{"compound": "Fe1 O5 Se2", "space_group": "C2/c, No. 15", "method": "ML-DFT (r2SCAN)", "mean lattice thermal conductivity with one isotope of each element at 300 K by the Boltzmann equation in r2SCAN [W/(m K)]": 2.24}
{"compound": "Co2 F16 Ni3 Ra3", "space_group": "C2/m, No. 12", "system": "interstitial fluorine (F(i)) diffusion, ion charge: -1, path: the easiest", "method": "ML-HSE06 on a learned potential's paths", "migration barrier [eV]": 0.40}
{"compound": "Zn(0001) on a litharge-structured SnO(001) substrate", "method": "ML-r2SCAN+rVV10", "remark": "this method failed a lab check", "work of separation [J/m²]": 0.51}
{"compound": "amorphous 37.7SiO2-36.5TiO2-14.5Al2O3-11.3Nb2O5 (mol%)", "method": "ML-DFT (r2SCAN)", "remark": "a learned potential made the glass", "static dielectric constant": 11.0}